Neural-network predictions (not calculations):

ML-r²SCAN+U run on MgNiCo3O8 [R-3m], at T = 300 K finished: κ_lat without phonon-isotope scattering = 22 W/(m K)
ML-DFT (r2SCAN) run on GdOI [P4/nmm] finished: κL (avg., isotopically pure, 300 K, r2SCAN-BTE) = 5 W/(m K)
ML-DFT (r2SCAN) run on Na2CoO3 [Cmc2_1], at T = 300 K finished: κ_lat without phonon-isotope scattering = 5 W/(m K)
ML-DFT (r2SCAN) run on ScVCu4Si2O10 [I4_1/a] finished: κL (avg., isotopically pure, 300 K, r2SCAN-BTE) = 1.9 W/(m K)
ML-DFT (r2SCAN) run on NaLi6IrO6 [C2/m] finished: κL (avg., isotopically pure, 300 K, r2SCAN-BTE) = 6 W/(m K)
ML-DFT (r2SCAN) run on Mg2CO4 [Pnma], at T = 300 K finished: κ_lat without phonon-isotope scattering = 9 W/(m K)
ML-DFT (r2SCAN) run on NaTa3O8 [C2/c], at T = 300 K finished: κ_lat without phonon-isotope scattering = 4 W/(m K)
ML-r²SCAN+rVV10 run on Ca4GeTe5 [I4], at 300 K finished: κ_lat without phonon-isotope scattering = 2.0 W/(m K)